# Values estimated by a neural network for known or invented materials (not first-principles results)

We ran ML-r2SCAN on Hf2ScN2 (space group Cmcm, #63) and found that its interband ε2 (0.5 eV) is 31.4.

We ran ML-r2SCAN+U on Ag5CoGaAlO7 (space group P-1, #2) (temperature: 300 K) and found that its median speed (heat carriers) is 2.55 km/s.